Machine-learning estimates, not calculations

According to ML-predicted HSE06, Mo on Hf's site next to a vacancy of Hf in HfO2 (Pca21) (remark: shallow levels aren't counted) has a transition level above valence band (-3/-4) of 4.09 eV.